Estimates for ideal, clean interfaces

formula & functional & remark & W_sep [J m-2] \\
\hline
ZnAs(100) (Pbca) covered by B6O(01-12) (R-3m) & estimated r²SCAN+rVV10 & - & 2.36 \\
Bi2Te2S(0001) (R-3m) covered by Ir(100) (Fm-3m) & estimated r²SCAN+rVV10 & this method failed a lab check: work of separation & 1.71 \\
WO3(−101)–Pd(001) interface & estimated r²SCAN+rVV10 & this method failed a lab check: a work of adhesion's change between two substrates & 0.65 \\
Pm-3m BaSnO3(110) on P43212 Cu2S(101) & estimated r²SCAN+rVV10 & - & 1.06 \\
Hf5Ge3(10-11) (P63/mcm) covered by Cr(110) (Im-3m) & estimated r²SCAN+rVV10 & - & 3.37 \\
MgB4(101) (Pnma) covered by Cs(110) (Im-3m) & estimated r²SCAN+rVV10 & this method failed a lab check: work of separation & 0.75 \\
SiC2N4(110) (Pn-3m) covered by CoSi2(110) (Fm-3m) & estimated r²SCAN+rVV10 & this method failed a lab check: work of separation & 0.75 \\
YMg(100) (Pm-3m) covered by TmTl(110) (Pm-3m) & estimated r²SCAN+rVV10 & - & 1.98 \\